These calculated values have been blurred a little, so none is exact.

For O as an interstitial at the interface of Si0.5Ge0.5 on Ge(001) (1.55×10¹⁴ per cm²) (remark: the alloy is an ordered stand-in), the approximate hybrid DFT (HSE06) band line-up shift (Si0.5Ge0.5 minus Ge) is 0.1 eV.
Estimated minimum segregation energy for zinc in palladium at 900 K (approximate DFT (r2SCAN)): about -0.18 eV.
With approximate r2SCAN+rVV10 with HSE06 band edges, the conduction band offset (Cu3TaTe4 relative to AlSb) for Cu3TaTe4(110) (P-43m) grown on AlSb(110) (F-43m) is -0.24 eV.
Method: approximate hybrid DFT (HSE06); property: metastable (2−/−) level relative to the valence band maximum; structure: F on O's site next to a vacancy of Ti in rutile TiO2 (P42/mnm) (remark: sensitive to the host's soft mode; F_O–v_Ti can rearrange into a lower defect); value: about 1.65 eV.
With the approximate r2SCAN+rVV10 with HSE06 band edges functional, the valence band offset (In2Se3-tet relative to AlOCl) for AlOCl on In2Se3-tet (remark: this method failed a lab check: barrier for holes) works out to about 2.70 eV.
Property: hole injection barrier; system: Pd/SiGe(001); approximate r2SCAN with HSE06 band edges value: 0.53 eV.
This section concerns B replacing Si complexed with a N-on-O antisite in sinoite (Si2N2O), whose complex binding energy for neutral defects (> 0 is attractive) in approximate hybrid DFT (HSE06) is 1.55 eV.
This section concerns a substitutional Zn impurity (Ge or Si site) at the Si0.5Ge0.5-on-Si(110) interface (1.19×10¹⁴/cm²) (remark: the alloy is an ordered stand-in), whose partition energy in Si0.5Ge0.5 relative to Si in approximate hybrid DFT (HSE06) is -0.44 eV.
Here the hole injection barrier for Pd2Ge/Ge(110) is given by approximate r2SCAN with HSE06 band edges as 0.16 eV.
Approximate r2SCAN+rVV10 with HSE06 band edges puts the conduction band offset (K2MgH4 relative to CaHI) for K2MgH4(001) (I4/mmm) grown on CaHI(001) (P4/nmm) at 3.05 eV.
What does approximate r2SCAN with HSE06 band edges give for the hole injection barrier of Sc3FeC4/diamond(001) (remark: this method failed its lab check)? about 1.7 eV.
Approximate hybrid DFT (HSE06) | In replacing Zn complexed with the O vacancy in ZnO | complex binding energy for neutral defects (> 0 is attractive) | 0.18 eV
Within the approximate DFT (r2SCAN) approximation, the ΔE_seg (In0.5Al0.5P bulk → interface) for Si in place of Al, Ga or In at the interface of In0.5Al0.5P on In0.5Ga0.5P(001) (0.78×10¹⁴ per cm²) takes the value about -0.2 eV.
We consider sulfur incorporated in the film on the silicon site surrounded by 4 titanium and 1 silicon atoms (site 1) in sample 1 of silicon contacted with amorphous Ti0.50Si0.50, for which the approximate HSE06 + spin-orbit coupling E_seg relative to the bulk is -2.8 eV.
The table lists the approximate r2SCAN+rVV10 with HSE06 band edges valence band offset (TeO2 relative to CaCO3) for TeO2(101) (P41212) grown on CaCO3(0001) (R-3c) as -0.12 eV.
For F in Ta at 750 K, the minimum segregation energy at the approximate DFT (r2SCAN) level of theory is about -1.04 eV.
The approximate DFT (r2SCAN) data give the lowest energy found at a separation of 4.28 Å relative to the nearest-neighbor pair (charge state +2) for F on O's site next to Ge on In's site in bixbyite In2O3 (Ia-3) as about 0.09 eV.
